Estimated by a model fitted to DFT

When Mg2Sn (110) [Fm-3m] deposited on InP (110) [F-43m] is calculated with ML-estimated r²SCAN+rVV10, the work of separation is 0.89 J/m². We ran ML-estimated r²SCAN+rVV10 on SrTl (100) [Pm-3m] deposited on RbHoSe2 (10-11) [R-3m] (remark: this method failed a lab check: work of separation) and found that its work of separation is 0.87 J/m². We ran ML-estimated r²SCAN+rVV10 on Ti(0001) on Li3PO4(010) (lithiophosphate structure) (remark: this method failed a lab check: a work of adhesion's change between two substrates) and found that its work of separation is 0.97 J/m². We ran ML-estimated r²SCAN+rVV10 on Fe (100) [Im-3m] deposited on YSi2 (10-11) [P6/mmm] and found that its work of separation is 3.47 J/m². We ran ML-estimated r²SCAN+rVV10 on YGe3 (010) [Cmcm] deposited on Y2BiO2 (103) [I4/mmm] and found that its work of separation is 1.66 J/m². When Nb2GaC (0001) [P63/mmc] deposited on ErMg (100) [Pm-3m] is calculated with ML-estimated r²SCAN+rVV10, the work of separation is 3.21 J/m². When LaGa2 (10-11) [P6/mmm] deposited on NiMnSb (100) [F-43m] is calculated with ML-estimated r²SCAN+rVV10, the work of separation is 2.64 J/m². When Ag (111) [Fm-3m] deposited on YZn (100) [Pm-3m] is calculated with ML-estimated r²SCAN+rVV10, the work of separation is 2.39 J/m². We ran ML-estimated r²SCAN+rVV10 on I-42d AgAlSe2(101) on I4/mcm TlInSe2(211) and found that its work of separation is 0.58 J/m². When Pa (110) [I4/mmm] deposited on Mo (100) [Im-3m] is calculated with ML-estimated r²SCAN+rVV10, the work of separation is 4.91 J/m². We ran ML-estimated r²SCAN+rVV10 on NbSe2 (0001) [P63/mmc] deposited on TiTe2 (0001) [P-3m1] and found that its work of separation is 0.34 J/m². We ran ML-estimated r²SCAN+rVV10 on Fm-3m Pd(110) on C2/m Pt3Si(10-1) and found that its work of separation is 3.66 J/m².